Surrogate-model predictions for known or invented materials (not calculations).

HgLi2S3SiTe (space group Cm, No. 8) by ML-DFT (r2SCAN) → clamped-ion permittivity ε∞ computed with the r2SCAN functional 5.80
CoMoO3(TeO3)·H2O (space group P-1, No. 2) by ML-r2SCAN+U and HSE06 → high-frequency dielectric constant 3.99
BiMg2O6V (space group Amm2, No. 38) by ML-DFT (r2SCAN) → clamped-ion permittivity ε∞ computed with the r2SCAN functional 3.80
Ga4GeP2Te (space group I-42m, No. 121) by ML-r2SCAN and r2SCAN+rVV10 → high-frequency dielectric constant 11.6
BeSe2Zn (space group Pmn21, No. 31) by ML-DFT (r2SCAN) → high-frequency dielectric constant 6.00
CaBr2 (calcium bromide) (space group R-3m, No. 166) by ML-r2SCAN and r2SCAN+rVV10 → high-frequency dielectric constant 3.06
Cd2Dy3HgP3Se3 (space group P3m1, No. 156) by ML-DFT (r2SCAN) → clamped-ion permittivity ε∞ computed with the r2SCAN functional 9.3
As2CoMgO7 (space group C2, No. 5) by ML-hybrid DFT (HSE06) → high-frequency dielectric constant 3.19